Estimates for ideal, clean interfaces

estimated r2SCAN+rVV10 run on TiGa3 (112)/ZrSi2 (010) stack finished: work of separation = 3.3 J/m²
estimated r2SCAN+rVV10 run on YNi2 (111)/PdCu3 (111) stack finished: work of separation = 3.4 J/m²
estimated r2SCAN+rVV10 run on RuAl (100)/VRh3 (110) stack finished: work of separation = 5.5 J/m²
estimated r2SCAN+rVV10 run on R-3m As(0001) on Fm-3m K2S(111) (remark: this method failed a lab check: work of separation) finished: work of separation = 0.3 J/m²
estimated r2SCAN+rVV10 run on P21/m HfSe3(101) on Cmce BaSiN2(010) finished: work of separation = 0.5 J/m²
estimated r2SCAN+rVV10 run on TaMoN (001)/CdGeAs2 (101) stack (remark: this method failed a lab check: work of separation) finished: work of separation = 0.6 J/m²
estimated r2SCAN+rVV10 run on Ru (0001)/ZnGa2O4 (001) (spinel structure) stack (remark: this method failed a lab check: a work of adhesion's change between two substrates) finished: work of separation = 1.6 J/m²
estimated r2SCAN+rVV10 run on CoSi2 (111)/Bi2Ir2O7 (111) stack finished: work of separation = 3.3 J/m²
estimated r2SCAN+rVV10 run on Ta3B2 (100)/Y5Ge3 (10-10) stack finished: work of separation = 3.3 J/m²
estimated r2SCAN+rVV10 run on MgTiO3 (0001)/SrCaSn (001) stack finished: work of separation = 1.7 J/m²
estimated r2SCAN+rVV10 run on Be (0001)/YCo5 (0001) stack finished: work of separation = 4.2 J/m²
estimated r2SCAN+rVV10 run on R-3m PtTe(0001) on R-3m PtCoO2(01-12) finished: work of separation = 0.9 J/m²
estimated r2SCAN+rVV10 run on ZnSnF6 (01-12)/cubic ZrO2 (110) stack finished: work of separation = 0.9 J/m²
estimated r2SCAN+rVV10 run on P6/mmm ThNi2(10-11) on Fm-3m Cu(110) finished: work of separation = 3.1 J/m²
estimated r2SCAN+rVV10 run on tetragonal PbTiO3 (100)/KH (100) stack finished: work of separation = 1.8 J/m²
estimated r2SCAN+rVV10 run on Cmce Ga(100) on Fm-3m Al(111) finished: work of separation = 1.4 J/m²
estimated r2SCAN+rVV10 run on W (110)/ZrSiO4 (101) (zircon structure) stack (remark: this method failed a lab check: a work of adhesion's change between two substrates) finished: work of separation = 1.7 J/m²
estimated r2SCAN+rVV10 run on Cu3NbS4 (100)/perovskite CaSnO3 (010) stack finished: work of separation = 1 J/m²
estimated r2SCAN+rVV10 run on BaNb4O6 (001)/Ti3AlN (111) stack finished: work of separation = 2.4 J/m²
estimated r2SCAN+rVV10 run on Ca (110)/Si (110) stack (remark: this method failed a lab check: work of separation) finished: work of separation = 2.9 J/m²
estimated r2SCAN+rVV10 run on MgB2 (10-11)/NiGe (101) stack finished: work of separation = 2.6 J/m²
estimated r2SCAN+rVV10 run on Pnma Co2Si(101) on Pnnm PtGe2(110) finished: work of separation = 3.1 J/m²
estimated r2SCAN+rVV10 run on Ti2GaC (0001)/NiSi2 (110) stack finished: work of separation = 4.4 J/m²
estimated r2SCAN+rVV10 run on AgMg (110)/MoO2 (−101) (tugarinovite structure) stack (remark: this method has passed no lab check, and failed one on pairs that react) finished: work of separation = 1.8 J/m²
estimated r2SCAN+rVV10 run on RbNdSe2 (0001)/SiC (110) [F-43m] stack finished: work of separation = 0.4 J/m²
estimated r2SCAN+rVV10 run on Zr9S2 (001)/ZrC (100) stack finished: work of separation = 2.7 J/m²
estimated r2SCAN+rVV10 run on Rb2SnCl6 (100)/Si2CN4 (100) stack finished: work of separation = 0.3 J/m²
estimated r2SCAN+rVV10 run on Ta (100)/AuSn (10-11) stack finished: work of separation = 3.5 J/m²
estimated r2SCAN+rVV10 run on Na (110)/Ta-terminated Ta2B (001) (CuAl2 structure) stack (remark: this method has passed no lab check, and failed one on pairs that react) finished: work of separation = 1.4 J/m²
estimated r2SCAN+rVV10 run on SrTl (100)/Hf3Te2 (001) stack finished: work of separation = 1 J/m²
estimated r2SCAN+rVV10 run on Be (0001)/MgCN2 (01-12) stack (remark: this method failed a lab check: work of separation) finished: work of separation = 0.5 J/m²
estimated r2SCAN+rVV10 run on Fd-3m SrPd2(100) on Pm-3m NdCd(100) finished: work of separation = 3.1 J/m²